Estimates, from a fitted model

Columns: ML-estimated a-axis length [Å]; ML-estimated thermal conductivity k [W/(m K)]; ML-estimated maximum zone-centre phonon frequency [cm⁻¹]
CoO0.8F0.2BiSe2 (P4/nmm) = 4.14 1.1 481
SrCr3 (R-3m) = 5.61 5.2 297
RhNi<sub>8</sub>Nb<sub>4</sub> (P6<sub>3</sub>/mmc, No. 194) = 4.32 19 284
YTm<sub>3</sub>H<sub>11.7</sub>F<sub>0.3</sub> (Fm-3c, No. 226) = 7.2 3.4 1622
TbN<sub>12</sub> (Fm-3m, No. 225) = 10.1 2.6 2494
Au<sub>13</sub>Eu (Fm-3c, No. 226) = 9.0 65 164
Eu0.97Sr0.03O (Fm-3m) = 5.51 2.5 235
CoKLi<sub>2</sub>F<sub>6</sub> (R-3m, No. 166) = 6.12 2.1 614
Ir<sub>2</sub>Br (P4/mmm, No. 123) = 3.55 16 270
K3SeH (Pm-3m) = 5.14 1.7 709
Eu<sub>0.87</sub>Ba<sub>0.13</sub>O (Fm-3m, No. 225) = 5.89 1.8 287
Ba<sub>3</sub>PdClO<sub>6</sub>F (P6<sub>3</sub>/mmc, No. 194) = 7.1 1.3 897
ordered Ba<sub>0.5</sub>Sr<sub>0.5</sub>Tm<sub>2</sub> (P6/mmm, No. 191) = 6.8 5.6 128
CdEuPF (P4/nmm, No. 129) = 4.11 2.3 300
Fe1.012Si1.8Rh0.2 (P4/mmm) = 4.27 13 449
CuH<sub>1.56</sub>F<sub>0.44</sub> (P4<sub>2</sub>/mnm, No. 136) = 5.01 4.0 1810
Cr6In2Te6 (P63/m) = 10.2 1.3 260
Sn<sub>2</sub>ZnMgAs<sub>4</sub> (I-4, No. 82) = 5.93 3.8 304
La4ZnMg (F-43m) = 9.8 4.4 164
RuLiBa<sub>2</sub>O<sub>6</sub> (Fm-3m, No. 225) = 7.9 1.8 727
Ru<sub>2</sub>RbO<sub>6</sub> (Fd-3m, No. 227) = 10.7 3.3 725
Sr<sub>2</sub>Co<sub>3</sub>P<sub>2</sub>O<sub>2</sub> (I4/mmm, No. 139) = 3.90 9 526
BaKZr2F11 (I4/m, #87) = 9.1 1.2 613
PbV<sub>2</sub>Yb (I4/mmm, No. 139) = 4.74 4.9 255